Estimates, from a fitted model

compound | ML-estimated thermal conductivity [W m⁻¹ K⁻¹]
LiLaSi₂O₆ is 2.77
RbInTe2 is 0.94
Rb₇Ge₂F₁₅ is 0.77
RbSmMn₂O₆ is 2.86
TaRu₇ is 38.2
Ba₂Al₄Fe₈Sn₃Ge₅ is 2.36
YFe₀.₁₅Cu₀.₈₅ is 18.0
MgGeP₂ is 21.5
Ba₄Zr₃TiO₁₂ is 3.73
YbCd2As2 is 2.58
BaHfSe3 is 0.87
Hf₃Ru₀.₃Ni₂.₇Sb₄ is 2.62
Ag₀.₉₇Cu₀.₀₃GaSe₂ is 0.95
Na₃Ho₃SbH₃O₁₀ is 1.42
CsGd₂Ag₃Se₄.₉₆Te₀.₀₄ is 0.467
MnAsTe₃ is 1.62
Cu₃SnP₇ is 3.26
PBaAgO4 is 1.21
Na₃AgTe₂ is 0.91
PbTe₀.₁₅O₀.₃₅Se₀.₃₅S₀.₁₅ is 0.56
MgAsSe₃ is 1.87
Ag8SiSe6 is 0.247
NaAg2I3 is 0.188
Na₂SnWO₆ is 2.88